Machine-learning estimates, not calculations

With ML-estimated HSE06, we obtain for the Ti–C complex (Ti_Ga–Cᵢ) in gallium(III) nitride (GaN) a binding energy Eb for Ti_Ga⁺ + Cᵢ⁰ ⇌ (Ti_Ga–Cᵢ)⁺ (isolated defects minus complex) of 0.73 eV.